Surrogate-model predictions (not simulated directly)

* Nd2Tc2O7 (Fd-3m, cubic): ML-r2SCAN+rVV10 average lattice thermal conductivity κ_L at 300 K without isotope scattering (Boltzmann transport equation, r2SCAN) 4.5 W/m-K
* Cd3I2Cl4 (P42/n, tetragonal): ML-r2SCAN+rVV10 (remark: without LO-TO splitting) highest phonon wavenumber at q = 0 (without LO–TO splitting) 244 1/cm